Learned estimates of DFT results for known or invented materials (not calculations).

The (301) face of Cu8Ge (copper germanide) in I4/mmm, no. 139 was studied in ML-BEEF-vdW, on RPBE's structures, where its BEEF-vdW-computed energy of adsorption for OOH equals 3.57 eV.
Within ML-RPBE, the (111) surface of ScPd2Zn10 in Fmmm is found to have a RPBE ΔE_ads(*O) of -1.07 eV.
Within an ML model of the study of adsorption in HSE06+D4 (starting from r2SCAN+rVV10's structures), the (101) face of Y2Cu5Bi intermetallic in P21/m, no. 11 is found to have a HSE06+D4 adsorption energy of hydrogen of -0.78 eV.
Within ML-RPBE, the (11-20) face of Y6RuSb2 (yttrium ruthenium antimonide) in P-62m, no. 189 is found to have a *CO adsorption energy ΔE from RPBE of -2.22 eV.
The (111) face of Mo3Zn3N (molybdenum zinc nitride) in Fd-3m, no. 227 was studied in ML-DFT-r2SCAN, where its adsorption energy E_ads of N at the r2SCAN level equals -1.85 eV.
The (103) face of TaP (tantalum phosphide) in I41md, no. 109 was studied in ML-RPBE, where its RPBE ΔE_ads(*N) equals -0.91 eV.
The (01-12) surface of CaPdPtGa2 in P3 was studied in ML-DFT-r2SCAN, where its ΔE_ads(CO) at the r²SCAN level equals -1.20 eV.
Mn9(PO4)8 (011) in P-1, no. 2 was studied in ML-DFT-r2SCAN, where its ΔE_ads(NH3) at the r²SCAN level equals -1.59 eV.
GeNb2O7 (101) in Pnma, no. 62 was studied in ML-RPBE, where its *HCOO adsorption energy ΔE from RPBE equals 0.20 eV.
The (210) surface of Hf3InO in Pm-3m was studied in ML-DFT-r2SCAN, where its adsorption energy E_ads of S at the r2SCAN level equals -3.48 eV.
The (131) face of InZn3 intermetallic in Cmcm, no. 63 was studied in ML-DFT-r2SCAN, where its adsorption energy E_ads of F at the r2SCAN level equals -0.78 eV.
C26H20MnN10O4S2 (001) in P-1, no. 2 was studied in ML-RPBE, where its RPBE ΔE_ads(*S) equals 0.60 eV.
The (112) face of Mo3Ge (molybdenum germanide) in Cmcm, no. 63 was studied in ML-DFT-r2SCAN, where its adsorption energy E_ads of H at the r2SCAN level equals -1.03 eV.
Within an ML model of the study of adsorption in HSE06 (starting from r2SCAN's structures), the (102) face of Fe4ZnAl2 intermetallic in I-42m, no. 121 is found to have a F adsorption energy (HSE06) of -1.29 eV.
The (110) surface of PtAu3Ga8 in Pm-3m was studied in ML-DFT-r2SCAN, where its adsorption energy E_ads of F at the r2SCAN level equals -1.10 eV.
Within ML-RPBE, the (130) face of CaPdAu intermetallic in Cmcm, no. 63 is found to have a RPBE ΔE_ads(*H) of -0.17 eV.